RaY2Se4 (space group Pnma) was studied in ML-r²SCANh, where its static dielectric constant equals 14.1.